These calculated values have been blurred a little, so none is exact.

Our approximate PBE0 estimate of the metastable ε(0/-) − E_v for the In–La complex (InHf–LaHf) in monoclinic HfO2 (P21/c, No. 14) (remark: the host may rearrange around In_Hf–La_Hf(0)) is about 1.7 eV.
In the case of substitutional Se on Si site 2 (2 Ti and 3 Si neighbors) in layer 1 of the a-Ti0.50Si0.50/Si interface (sample 13), the change in electron Schottky barrier height from approximate r2SCAN (Ansatz, on VASP's structure) is -0.1 eV.
Checked the approximate HSE06 + spin-orbit coupling hole barrier from the first layer into the second layer for the Sn0.03125Si0.96875–Ge heterointerface on Si(001) and got about -0.90 eV.
The table lists the approximate HSE06 + spin-orbit coupling electron barrier from the first layer into the second layer for the Si–Ge0.375Si0.625 heterointerface on Si0.75Ge0.25(001) as 0.63 eV.
Evaluating the hole barrier from the bottom layer into the top layer for a bilayer with W0.5Mo0.5Te2 on top of InSe (remark: this method failed a lab check: barrier for holes) with approximate r2SCAN+rVV10 with HSE06 band edges gives -1.8 eV.
Result for H migration by the interstitial mechanism in CaF2 (Fm-3m, fluorite-type, charge +1), approximate r2SCAN level, migration barrier in all three dimensions: 0.80 eV.
The entry for Σ9(114) Cu GB + S_Cu (loose site) records the approximate HSE06 (Ansatz, on a learned potential's structure, coarse mesh) ΔE_seg per defect as 0.11 eV.
